Estimated by a model fitted to DFT

At the estimated HSE06 level, Ba on In's site next to S on O's site in bixbyite In2O3 (space group Ia-3) shows a pairing energy (Ba$_{In}^{1-}$ + S$_{O}^{4+}$ -> (Ba$_{In}$-S$_{O}$)$^{3+}$, energy cost of separating the pair) of 2.41 eV.
According to ML-HSE06, Y migration by the vacancy mechanism in C (space group Fd-3m) (diamond-cubic, on C's site, paired with a vacancy of C, charge 0) has a migration barrier of 9.41 eV.
At the estimated HSE06 level, the F$_{i}$-B$_{W}$ associate in 2H-tungsten(IV) selenide shows a pairing energy (E$_{F}$ at the VBM, energy cost of separating the pair) of 0.51 eV.
According to ML-HSE06, the Si$_{Be}$-Sc$_{Be}$ associate in wurtzite beryllium monoxide (space group P6$_{3}$mc) has a pairing energy (Sc$_{Be}^{1-}$ + Si$_{Be}^{2-}$ -> (Sc$_{Be}$-Si$_{Be}$)$^{3-}$, energy cost of separating the pair) of 1.68 eV.
At the surrogate HSE06 level, Ni on Al's site next to W on Al's site in α-Al2O3 (space group R-3c) shows a pairing energy (neutral defects, energy cost of separating the pair) of 3.8 eV.
At the surrogate HSE06 level, the Vac$_{Zr}$-Zn$_{Zr}$ associate in monoclinic zirconium(IV) oxide (space group P2$_{1}$/c) shows a pairing energy (Zn$_{Zr}^{0}$ + Vac$_{Zr}^{0}$ -> (Zn$_{Zr}$-Vac$_{Zr}$)$^{0}$, energy cost of separating the pair) of 1.23 eV.
At the ML-HSE06 level, the F$_{i}$-Nb$_{Hf}$ associate in m-hafnium(IV) oxide (remark: shallow levels aren't counted) shows a (1-/0) level relative to the valence band maximum of 3.97 eV.
According to surrogate HSE06, a defect pair of interstitial vanadium and zirconium-site arsenic in ZrSiO$_{4}$ (zirconium(IV) silicate) (space group I4$_{1}$/amd) (remark: shallow levels aren't counted) has a (1-/0) level's depth below the conduction band minimum of 1.57 eV.
According to ML-predicted HSE06, the Cr$_{i}$-N$_{Si}$ associate in diamond cubic elemental silicon (space group Fd$\bar{3}$m) has a pairing energy (N$_{Si}^{1-}$ + Cr$_{i}^{1+}$ -> (N$_{Si}$-Cr$_{i}$)$^{0}$, energy cost of separating the pair) of 1.89 eV.
At the ML-estimated HSE06 level, the Si$_{Hf}$-I$_{O}$ associate in ordered Hf$_{0.5}$Zr$_{0.5}$O$_{2}$ (space group Pc) (an ordered alloy) shows a pairing energy (I$_{O}^{1+}$ + Si$_{Hf}^{0}$ -> (I$_{O}$-Si$_{Hf}$)$^{1+}$, energy cost of separating the pair) of 1.76 eV.
According to estimated HSE06, La on Si's site next to O on N's site in beta-Si3N4 (space group P63/m) has a pairing energy (La$_{Si}^{1-}$ + O$_{N}^{3-}$ -> (La$_{Si}$-O$_{N}$)$^{4-}$, energy cost of separating the pair) of -0.35 eV.
According to surrogate r2SCAN, interstitial yttrium (Y$_{i}$) diffusion in GeO$_{2}$ (germanium(IV) oxide) (space group P3$_{1}$21) (α-quartz, +1 charge state) has a migration barrier of 0.81 eV.
According to surrogate HSE06, the N$_{i}$-Be$_{i}$ associate in 4H-carborundum (space group P6$_{3}$mc) (remark: shallow levels aren't counted) has a (1-/1+) level relative to the valence band maximum of 2.89 eV.
At the ML-predicted r2SCAN level, S migration by the interstitial mechanism in LaAlO3 (space group R-3c) (rhombohedral, charge +2) shows a migration barrier of 1.74 eV.
According to estimated r2SCAN, interstitial cobalt (Co$_{i}$) diffusion in La$_{2}$O$_{3}$ (lanthanum sesquioxide) (space group P$\bar{3}$m1) (hexagonal, +3 charge state) has a migration barrier of 1.71 eV.
According to surrogate HSE06, B on Sn's site next to interstitial O in rutile SnO2 (space group P42/mnm) has a pairing energy (B$_{Sn}^{1-}$ + O$_{i}^{0}$ -> (B$_{Sn}$-O$_{i}$)$^{1-}$, energy cost of separating the pair) of 0.94 eV.
According to ML-estimated HSE06, the P$_{As}$-C$_{As}$ associate in ZB gallium monoarsenide has a pairing energy (C$_{As}^{1-}$ + P$_{As}^{0}$ -> (C$_{As}$-P$_{As}$)$^{1-}$, energy cost of separating the pair) of -0.03 eV.
According to ML-HSE06, interstitial Na next to interstitial O in diamond-cubic Ge (space group Fd-3m) has a pairing energy (Na$_{i}^{1+}$ + O$_{i}^{0}$ -> (Na$_{i}$-O$_{i}$)$^{1+}$, energy cost of separating the pair) of 0.37 eV.
At the estimated HSE06 level, C on Ge's site next to interstitial F in zinc-blende SiGe (space group F-43m) (an ordered alloy) shows a pairing energy (E$_{F}$ at the CBM, energy cost of separating the pair) of 0.14 eV.
At the ML-predicted HSE06 level, interstitial titanium (Ti$_{i}$) diffusion in CdTe (cadmium(II) telluride) (space group F$\bar{4}$3m) (zinc-blende, +1 charge state) shows a migration barrier of 1.08 eV.
According to ML-predicted HSE06, C on O's site next to Sr on Sc's site in cubic Sc2O3 (space group Ia-3) has a pairing energy (C$_{O}^{4+}$ + Sr$_{Sc}^{1-}$ -> (C$_{O}$-Sr$_{Sc}$)$^{3+}$, energy cost of separating the pair) of 1.58 eV.
According to estimated HSE06, the Zn$_{Ga}$-Cu$_{Ga}$ associate in monoclinic gallium sesquioxide has a pairing energy (Cu$_{Ga}^{0}$ + Zn$_{Ga}^{1+}$ -> (Cu$_{Ga}$-Zn$_{Ga}$)$^{1+}$, energy cost of separating the pair) of 0.64 eV.
At the surrogate HSE06 level, interstitial antimony (Sb$_{i}$) diffusion in ZnSe (zinc monoselenide) (space group F$\bar{4}$3m) (zinc-blende, neutral) shows a migration barrier of 0.63 eV.
According to estimated HSE06, S on O's site next to a vacancy of O in InGaZnO4 (space group P2/m) (an ordered alloy) has a pairing energy (S$_{O}^{0}$ + Vac$_{O}^{2+}$ -> (S$_{O}$-Vac$_{O}$)$^{2+}$, energy cost of separating the pair) of 0.46 eV.